Properties predicted by machine learning for possibly hypothetical materials (not calculations)

compound; symmetry; functional; remark; minimum lattice thermal conductivity [W/m-K]
Al₄Ir₂Li₃; P3̄m1, No. 164; ML-r²SCAN; probably metallic, and in good metals electrons carry most of the heat; 1.13
FeSeS; Pmn2₁, No. 31; ML-r²SCAN; -; 1.42
WCsBr₃; C2/c, No. 15; ML-r²SCAN+U+rVV10; -; 0.237
Sn₆Ag₃As; P3, No. 143; ML-r²SCAN; probably metallic, and in good metals electrons carry most of the heat; 0.376